These calculated values have been blurred a little, so none is exact

approximate HSE06 run on polar orthorhombic HfO2, Al_Hf substitution next to substitutional silicon on the hafnium sublattice (remark: the host may rearrange around Al_Hf–Si_Hf(+2); the host may rearrange around Al_Hf(+1)) finished: stabilization energy of the pair in Al_Hf(+1) + Si_Hf(+1) → Al_Hf–Si_Hf(+2) = 0.5 eV